Estimated by a model fitted to DFT

## wurtzite zinc oxide, vacancy-mediated Cu diffusion on the Zn sublattice, q=-3
surrogate r2SCAN results
migration barrier: 1.16 eV